This document contains no calculations or measurements, only machine-learned estimates of what each named method would give. Some random noise has been added.

With estimated HSE06, the binding energy (energy released when two neutral defects form a neutral pair) for a vacancy left by a missing Si atom and Pd occupying one Zr site side by side in ZrSiO4 is 2.27 eV.
Here the defect-pair binding energy for a pair of adjacent defects in β-Si3N4 comprising Te on the N sublattice and an interstitial H atom (remark: all defects neutral) is given by estimated HSE06 as -0.33 eV.
The entry for the Nb_i defect and W at an interstitial site in adjacent positions in the HfO2 (Pca21) lattice records the estimated HSE06 pair binding strength (energy by which the neutral pair lies below its separate neutral constituents) as 1.0 eV.
System: a single Cr interstitial as a nearest neighbour of one Pt atom in place of a host Ge atom in SiGe (F-43m); functional: estimated HSE06; binding energy (separated minus paired, all defects neutral): 1.7 eV.
Note on Be occupying one Ge site adjacent to interstitial Al in SiGe (F-43m) (remark: all defects neutral): defect-pair binding energy with estimated HSE06 is about 2.3 eV.
When Y on the Ge sublattice and the As-on-Ge substitution in adjacent positions in the germanium lattice (remark: all defects neutral) is treated with estimated HSE06, the binding energy is 1.9 eV.
When substitutional Re on the Ge site paired with Sb on the Si sublattice at nearest-neighbour distance in SiGe is treated with estimated HSE06, the pairing energy (isolated neutral defects minus neutral pair, positive if bound) is about 1.4 eV.
If estimated r2SCAN+rVV10 is used for the Pt(111)/WO3(010) (monoclinic tungsten trioxide structure) stack with 2.7 atoms/nm² of Mn between the layers (remark: this method failed a lab check: a work of adhesion's change between two substrates), the resulting separation energy per unit area (after relaxation, impurity kept on the side that minimizes the energy) is about 0.72 J/m².
Modelling the B adatom paired with the S monovacancy at nearest-neighbour distance in monolayer WS2 with estimated HSE06, one finds that the complex binding energy (sum of the two neutral formation energies minus that of the neutral pair) is about 4.3 eV.
With estimated HSE06, the defect-pair binding energy (all species neutral, positive for attraction) for a pair of adjacent defects in monolayer MoTe2 comprising a single Ge atom replacing Te and an adsorbed N atom is 0.49 eV.
